{"formula": "P4mm PbTiO3(210) on P-3m1 CaMg2As2(0001)", "xc": "ML-r2SCAN+rVV10 with HSE06 band edges", "valence band offset (PbTiO3 relative to CaMg2As2) [eV]": -2.02}
{"formula": "Br6K2LiRh", "sg": "P-3m1, no. 164", "xc": "ML-r2SCAN+rVV10", "hole effective mass m_h* [mₑ]": 2.93}
{"formula": "K0.5Na0.5TaO3/Sr0.5Pb0.5ZrO3 heterojunction, strained to SrTiO3 (001)", "xc": "an ML model of a dielectric-dependent hybrid + spin-orbit coupling", "remark": "this method failed a lab check", "valence band offset (K0.5Na0.5TaO3 relative to Sr0.5Pb0.5ZrO3) [eV]": -1.28}
{"formula": "Ag2BiGdO6", "sg": "R3, no. 146", "xc": "ML-HSE06", "estimated E_g [eV]": 0.99}
{"formula": "Al3NaO8 (110)", "sg": "Cmmm, no. 65", "xc": "ML-r2SCAN+rVV10", "specific surface energy [J m⁻²]": 1.05}
{"formula": "monolayer antimonene on Co(10-10)", "xc": "ML-r2SCAN+rVV10 with HSE06 band edges", "remark": "this method failed a lab check", "electron Schottky barrier [eV]": 0.90}
{"formula": "AgGa12Mg3", "sg": "P-62m, no. 189", "xc": "ML-r²SCAN", "estimated E_g [eV]": 0.00}
{"formula": "O6Sc3Y", "sg": "Ia-3, no. 206", "case": "Pd_Sc", "xc": "ML-r2SCAN with HSE06 band edges", "remark": "further charges may be stable", "(1-/0) thermodynamic transition level above the valence band edge [eV]": 2.53}
{"formula": "Li7O6Ta", "sg": "P-1, no. 2", "case": "V_O, in the growth that favours it most", "xc": "ML-r2SCAN with HSE06 band edges", "remark": "further charges may be stable", "midgap formation energy [eV]": -0.19}
{"formula": "Br2FOV", "sg": "P2_1/c, no. 14", "xc": "ML-r2SCAN+rVV10", "hole effective mass m_h* [mₑ]": 2.67}
{"formula": "Al2NiSe4", "sg": "P-3m1, no. 164", "xc": "ML-r2SCAN+rVV10 and PBEsol+U", "ε(0)": 9.4}
{"formula": "ordered Mg0.2Cd0.8Te", "sg": "R3m, no. 160", "case": "Ce_Cd, in the growth that favours it most", "xc": "ML-r2SCAN+rVV10 with HSE06 band edges", "remark": "further charges may be stable", "midgap formation energy [eV]": 1.25}
{"formula": "InGaAs (43.75% In)/Al0.8125Ga0.1875As0.875Sb0.125 heterojunction, strained to GaAs (001)", "xc": "ML-HSE06 + spin-orbit coupling", "remark": "this method failed a lab check", "conduction band offset (Al0.8125Ga0.1875As0.875Sb0.125 relative to In0.4375Ga0.5625As) [eV]": 0.51}
{"formula": "BiAsS3", "sg": "Pnma", "case": "(301) surface", "xc": "ML-r2SCAN+rVV10", "specific surface energy [J m⁻²]": 0.31}
{"formula": "Al10IrNi2PtSr2", "sg": "P6_3mc, no. 186", "xc": "ML-r²SCAN", "electrical resistivity at 300 K [μΩ-cm]": 19.0}
{"formula": "amorphous SiO2/HfO2 gate stack with 75% Ra–25% Ga oxide dipole layer", "xc": "ML-r²SCAN", "remark": "a learned potential made the glass; this method failed a lab check; the HfO2 is largely crystalline", "change in threshold voltage [V]": -0.905}